Predictions of a model fitted to DFT (not first-principles results):

Crystal; Symmetry; Theory; Plasma frequency ω_p [eV]
CrPd6Ti; P4/mmm, no. 123; ML-DFT (r2SCAN); 3.3
La6GaAu; P4/mmm; ML-DFT (r2SCAN); 3.5
FeCu3Ni12Pd5Pt3; Cm; ML-DFT (r2SCAN); 4.7
Mg6RhBi; Pm-3, no. 200; ML-DFT (r2SCAN); 3.7
ordered Sr0.5Ca0.5Ni5; Pmmm, no. 47; ML-DFT (r2SCAN); 4.0
Y6Bi3Sb2Se; C2/m, no. 12; ML-r2SCAN+rVV10; 3.1
CrPd2Au2; P2/c, no. 13; ML-DFT (r2SCAN); 3.6
CaMg2AgIn4; Pmmm, no. 47; ML-DFT (r2SCAN); 6.0